Estimated by a model fitted to DFT

fluorite-type NiSi2, C(Si) diffusing via V(Si)
functional: ML-r2SCAN
migration enthalpy: 1.61 eV

zinc-blende ZnTe, Bi_i, q = -1
functional: ML-predicted r2SCAN
migration barrier: 0.96 eV